Estimates from a network trained on simulations for real and hypothetical materials.

[ML-r2SCAN shifted to the HSE06 gap + spin-orbit coupling] BiZr3Cl15 in P-1: Abbe no. = 16.5
[ML-r2SCAN+rVV10 shifted to the HSE06 gap] C18H16F4N2 in P-1: Abbe no. = 19.5
[ML-r2SCAN+rVV10 shifted to the HSE06 gap] RbKSiS3 in C2/m: Abbe no. = 25.7
[ML-r2SCAN shifted to the HSE06 gap] Fr2NaGaF6 in Fm-3m: Abbe no. = 91
[ML-r2SCAN+rVV10 shifted to the HSE06 gap] H32WC28 in Pban: Abbe no. = 11.4
[ML-r2SCAN shifted to the HSE06 gap] K2LiInMo3O12 in P21: Abbe no. = 31.2
[ML-r2SCAN+U shifted to the HSE06 gap] Na3Mg2WO6 in C2/m: Abbe no. = 17.7
[ML-r2SCAN shifted to the HSE06 gap] Tl2Zr(PO4)2 in P-3: Abbe no. = 33.3
[ML-r2SCAN shifted to the HSE06 gap] Cs2RbAcF6 in Fm-3m: Abbe no. = 84
[ML-r2SCAN+rVV10 shifted to the HSE06 gap] Y2MoO5(O2) in Cc: Abbe no. = 23.5
[ML-r2SCAN shifted to the HSE06 gap] Sr2BiSbO6 in Cmc21: Abbe no. = 26.4
[ML-r2SCAN+rVV10 shifted to the HSE06 gap] Nd3Mg3H17C25S2O27 in P-1: Abbe no. = 28.5
[ML-r2SCAN+rVV10 shifted to the HSE06 gap] CsSrLaCl6 in P-31c: Abbe no. = 48.7
[ML-r2SCAN+rVV10 shifted to the HSE06 gap] (NH4)2ZrP4O13 in P-1: Abbe no. = 60.9
[ML-r2SCAN shifted to the HSE06 gap] C22H22CuN8O4 in P-1: Abbe no. = 29.5
[ML-r2SCAN+rVV10 shifted to the HSE06 gap] RbAgBrF in Cmcm: Abbe no. = 28.5